Properties predicted by machine learning for materials that may not exist (not simulated directly)

[ML-r²SCAN] HfO2 with a crystalline Nb3HfN4 overlayer (remark: a learned potential made the glass): unrelaxed work of adhesion = 2.0 J m-2
[ML-r²SCAN] ZrO2 with a BaMo overlayer (remark: a learned potential made the glass): unrelaxed work of adhesion = 2.7 J m-2
[ML-r²SCAN] HfO2 with an Au3Sr overlayer, with 4.5 interfacial O atoms per nm² (remark: a learned potential made the glass): unrelaxed work of adhesion = 2.9 J m-2
[ML-r²SCAN] HfSiO4 with a crystalline Zr3HfN4 overlayer (remark: a learned potential made the glass): unrelaxed work of adhesion = 1.3 J m-2
[ML-r²SCAN] HfO2 with a crystalline Ni3Tc overlayer, with 2 interfacial O atoms per nm² (remark: a learned potential made the glass): unrelaxed work of adhesion = 2.2 J m-2
[ML-r²SCAN] Al2O3 with a crystalline Co3OsN4 overlayer, with 2 interfacial O atoms per nm² (remark: a learned potential made the glass): unrelaxed work of adhesion = 2.0 J m-2
[ML-r²SCAN] ZrO2 with a crystalline W3Ti overlayer (remark: a learned potential made the glass): unrelaxed work of adhesion = 3.7 J m-2
[ML-r²SCAN] Mo3Re on amorphous ZrO2 (remark: a learned potential made the glass): unrelaxed work of adhesion = 3.0 J m-2
[ML-r²SCAN] Al2O3 with a Hf3Zr overlayer (remark: a learned potential made the glass): unrelaxed work of adhesion = 3.8 J m-2
[ML-r²SCAN] HfO2 with a largely disordered NiTa overlayer, with 2 interfacial O atoms per nm² (remark: a learned potential made the glass): unrelaxed work of adhesion = 3.5 J m-2
[ML-r²SCAN] W3Cu on amorphous HfSiO4 (remark: a learned potential made the glass): unrelaxed work of adhesion = 1.4 J m-2
[ML-r²SCAN] HfO2 with a Sb3C overlayer (remark: a learned potential made the glass): unrelaxed work of adhesion = 0.5 J m-2
[ML-r²SCAN] Al2O3 with a CrNi overlayer (remark: a learned potential made the glass): unrelaxed work of adhesion = 1.8 J m-2
[ML-r²SCAN] ZrO2 with a Fe3W overlayer (remark: a learned potential made the glass): unrelaxed work of adhesion = 2.6 J m-2
[ML-r²SCAN] Al2O3 with a CuNb overlayer (remark: a learned potential made the glass): unrelaxed work of adhesion = 1.5 J m-2
[ML-r²SCAN] ZrO2 with a Ti3Tl overlayer (remark: a learned potential made the glass): unrelaxed work of adhesion = 3.0 J m-2
[ML-r²SCAN] SiO2 with a Sc3Ru overlayer (remark: a learned potential made the glass): unrelaxed work of adhesion = 3.1 J m-2
[ML-r²SCAN] Al2O3 with a V3Zr overlayer (remark: a learned potential made the glass): unrelaxed work of adhesion = 3.4 J m-2
[ML-r²SCAN] SiO2 with a Re3Hf overlayer (remark: a learned potential made the glass): unrelaxed work of adhesion = 2.4 J m-2
[ML-r²SCAN] ZrO2 with a Be3Ni overlayer (remark: a learned potential made the glass): unrelaxed work of adhesion = 3.3 J m-2
[ML-r²SCAN] HfO2 with a crystalline NbAlN2 overlayer, with 2 interfacial O atoms per nm² (remark: a learned potential made the glass): unrelaxed work of adhesion = 4.1 J m-2
[ML-r²SCAN] Al2O3 with an Al3Ag overlayer (remark: a learned potential made the glass): unrelaxed work of adhesion = 1.5 J m-2
[ML-r²SCAN] HfO2 with an AlSc overlayer (remark: a learned potential made the glass): unrelaxed work of adhesion = 3.2 J m-2
[ML-r²SCAN] HfO2 with a Ni3Zr overlayer (remark: a learned potential made the glass): unrelaxed work of adhesion = 2.8 J m-2